Crystal  Symmetry  Case  Functional  Remark  Result
Sb3Mn on amorphous SiO2  -  -  ML-DFT (r2SCAN)  a learned potential made the glass; this method failed a lab check  metal gate effective work function 4.38 eV
BaMg2Si2O7  #63  -  ML-DFT (r2SCAN)  -  predicted energy gap 5.09 eV
ThAlGa6  P4/mmm  -  ML-DFT (r2SCAN)  -  plasma frequency ω_p 5.61 eV
Hg0.5625Cd0.4375S/In0.4375Al0.375Ga0.1875As0.5P0.5 on Ge0.875Sn0.125(110)  -  -  ML-HSE06 + spin-orbit coupling  this method failed a lab check  conduction band lineup (In0.4375Al0.375Ga0.1875As0.5P0.5 measured from Hg0.5625Cd0.4375S) 1.17 eV
MgBe2N2(10-11) [P-3m1] deposited on InP(100) [F-43m], lattice match 2  -  -  ML-r²SCAN+rVV10  this method failed a lab check  W_sep 0.69 J/m^2
Ca2Rh3Ga5  #72  -  ML-DFT (r2SCAN)  -  plasma frequency ω_p 2.78 eV
KSrScWO6  F-43m  (100) surface  ML-DFT-PBEsol  -  surface formation energy 1.11 J/m^2
CsGaSH2  Immm  (101) surface  ML-DFT (r2SCAN)  -  VBM depth below vacuum 5.14 eV
PdCrSe3(1 -2 1) surface  #2  -  ML-DFT (r2SCAN)  -  work function φ 5.45 eV
Mo3Al4  #139  -  ML-DFT (r2SCAN)  -  modulus of rigidity 104 GPa
Y3ScO6  #36  antimony replacing scandium  ML-r²SCAN with HSE06 band edges  further charges may be stable  (+1/0) charge transition level above the VBM 2.69 eV
Zr3S(0 1 1) surface  #63  -  ML-r²SCAN+rVV10  -  work function φ 3.76 eV